ML-r2SCAN+rVV10 shifted to the HSE06 gap predicts that C13H9NpBr2O6 [P6_3mc] has a threshold energy for direct absorption of 1 per micrometer of 3.52 eV.
ML-r2SCAN+U gives NiCr3O6H6Br2 [R-3m] an in-plane (ab) hole effective mass of 13.0 m_e.
ML-r²SCAN predicts that NiCo2 [Pca2_1] has a lowest of the three principal unscreened plasma energies of 5.98 eV.
ML-r2SCAN+rVV10 predicts that BiCa2Ba2SbO [I4mm] has a predicted volume deformation potential of the band gap a_V of 2.43 eV.